Estimates, from a fitted model

For each compound: ML-estimated band gap energy [electronvolts]; ML-estimated highest optical phonon frequency [cm⁻¹]
K₂Zn₁.₀₂Hg₄.₉₈S₇ 1.9, 350
CdAgPSe4 2.0, 400
SnO₁.₉₂Te₀.₀₈ 3.4, 770
tetragonal Ba2 O6 Ru1 Sr1 (No. 87) 1.1, 750
Gd2 Mo1 S6 1.6, 440
InP0.99As0.01 1.4, 320
SmSe₀.₃Te₀.₇ 0.44, 160
Ga2 Li2 S6 Si1 4.1, 550
Se₀.₉₅Ti₀.₀₅S₁.₉₇ 2.1, 470
AgIn₀.₀₆Bi₀.₉₄Te₂ 0.27, 130
P2PdO7 2.1, 1200
Fe2 Ge1 Se4 0.58, 300
Ce2CsLiSe4 2.3, 270
cubic Sm₁.₉₇Eu₀.₀₃O₃ (No. 206) 5.0, 570
Ba2 Eu1 O6 Ta1 3.8, 760
Cs₃Sb₀.₉Bi₁.₁Cl₉ 2.8, 310